# A fitted model's guesses for real and hypothetical materials (not simulated directly)

| formula | space group | system | functional | OH adsorption energy (RPBE) [eV] |
|---|---|---|---|---|
| Ni<sub>3</sub>RuSb<sub>3</sub> | P2<sub>1</sub>, #4 | (001) surface | ML-RPBE | 0.48 |